Rough figures, taken from calculations and perturbed at random

SiGe, ordered as zinc blende (the real alloy is random), B_Si-V_Ge complex; approximate HSE06 (remark: B_Si–v_Ge(+1) can rearrange into a lower defect; B_Si–v_Ge(0) can rearrange into a lower defect; at or just beyond a band edge in HSE06); transition level above valence band (+1/0): 0.1 eV
4H-SiC, phosphorus in place of one carbon atom beside a P_C substitution; approximate HSE06; binding energy in the neutral charge state: -0.18 eV
wurtzite GaN, complex of one Cd atom in place of a host Ga atom and the Ge_Ga substitutional defect at nearest-neighbour separation; approximate HSE06; association energy for Cd_Ga(-1) + Ge_Ga(+1) → Cd_Ga–Ge_Ga(0): 0.47 eV
wurtzite AlN, complex of Y replacing an Al atom and a vacancy on the Al site; approximate HSE06 (remark: Y_Al–v_Al can rearrange into a lower defect); (0/-1) level measured from the valence band maximum: 0.84 eV